Al3O6V (space group R3, No. 146) | ML-r2SCAN+U, with HSE06's ε∞ | static dielectric constant 11.9
largely disordered VZr–amorphous ZrO2 interface, with 2 interfacial O atoms per nm² | ML-DFT (r2SCAN) (remark: a learned potential made the glass; this method failed a lab check) | effective work function 3.54 eV
barium metasilicate (BaSiO3) (space group C2/c, No. 15), Si_i center | ML-hybrid DFT (HSE06) (remark: further charges may be stable) | transition level above valence band (+1/0) 4.75 eV
glassy Se66Si21S13 | an ML model of a learned potential | density 3.16 g/cm³
Pb8Sb (space group P2_1/m, No. 11) | ML-DFT (r2SCAN) | shear modulus 8.6 GPa
orthorhombic AlInN2 (110) [wurtzite (10-10)]/orthorhombic BaNb2O6 (021) interface | ML-r2SCAN+rVV10 with HSE06 band edges | valence offset (film less substrate) 2.11 eV
As2O6Sr (space group P-31m, No. 162) | ML-DFT (r2SCAN) | hole mass 6.1 m_e
Ag12Cs3O20P3Te (space group C2/c, No. 15) | ML-r2SCAN+rVV10 | electron effective mass 0.76 m_e
Al11MgSc3Ti4Zn (space group I-4m2, No. 119) | ML-DFT (r2SCAN) | estimated band gap 0.00 eV
melt-quenched amorphous Mo46Ta36Co18 | ML-DFT (r2SCAN) (remark: a learned potential made the glass) | formation energy 0.19 eV/atom
glassy Sr0.74Mg0.26O0.46N0.36 | ML-r2SCAN+rVV10 (remark: a learned potential made the glass) | density 3.98 g/cm³
As2SrTh (space group R-3m, No. 166), Ta_Th center | ML-r2SCAN+rVV10 with HSE06 band edges (remark: further charges may be stable) | transition level above valence band (+1/0) 0.69 eV
Hf3O10Sr4 (space group I4/mmm, No. 139), W_Hf center | ML-r2SCAN with HSE06 band edges (remark: further charges may be stable) | transition level above valence band (0/-1) 4.52 eV
zirconium monoboride (ZrB) (space group Fm-3m, No. 225), (1 1 0)-oriented surface | ML-DFT (r2SCAN) | adsorption energy of H by r2SCAN -1.22 eV
amorphous Fe72Ta20B8 | ML-DFT (r2SCAN) (remark: a learned potential made the glass; the modulus is about 15% above a fully relaxed glass's) | Young's modulus 154 GPa
bilayer Nb2NiS6 | ML-r2SCAN+rVV10 (remark: this method failed a lab check) | work of separation 0.340 J/m²